Machine-learning estimates, not calculations

When Pr2O2S(01-11) (P-3m1)/Sr2NI(10-11) (R-3m) is calculated with estimated r2SCAN+rVV10, the work of separation (WoS) is 0.61 J m⁻².
We ran estimated r2SCAN+rVV10 on Ni2Si(100) (Pnma)/GeO2(100) (P4_2/mnm) (remark: this method failed a lab check: work of separation) and found that its work of separation (WoS) is 1.06 J m⁻².
We ran estimated r2SCAN+rVV10 on F-43m NiMnSb(100) on P21/m HfSe3(001) (remark: this method failed a lab check: work of separation) and found that its work of separation (WoS) is 1.38 J m⁻².
When Pm-3m FeNi3(100) on Fm-3m Cu(110) is calculated with estimated r2SCAN+rVV10, the work of separation (WoS) is 4.08 J m⁻².
When Ti3AlC(100) (Pm-3m)/Ru2Si(001) (Pnma) is calculated with estimated r2SCAN+rVV10, the work of separation (WoS) is 3.9 J m⁻².
When P-4m2 AlInP2(100) [zincblende (110)] on C2/m Al2O3(100) is calculated with estimated r2SCAN+rVV10, the work of separation (WoS) is 0.44 J m⁻².
When Ti6Ge5(010) (Ibam)/ZrMo2(110) (Fd-3m) is calculated with estimated r2SCAN+rVV10, the work of separation (WoS) is 4.69 J m⁻².
We ran estimated r2SCAN+rVV10 on CsAgO(110) (I4/m)/BiO2(100) (C2/c) and found that its work of separation (WoS) is 0.71 J m⁻².
We ran estimated r2SCAN+rVV10 on BN(100) (F-43m)/AgInSe2(110) (I-42d) and found that its work of separation (WoS) is 1.03 J m⁻².
We ran estimated r2SCAN+rVV10 on TiGa3(101) (I4/mmm)/LaNi2(110) (Fd-3m) and found that its work of separation (WoS) is 3.03 J m⁻².
We ran estimated r2SCAN+rVV10 on Ir(111) (Fm-3m)/Yb(100) (Fm-3m) and found that its work of separation (WoS) is 3.4 J m⁻².
When MgO2H2(0001) (P-3m1)/CaSc2O4(100) (Pnma) is calculated with estimated r2SCAN+rVV10, the work of separation (WoS) is 0.86 J m⁻².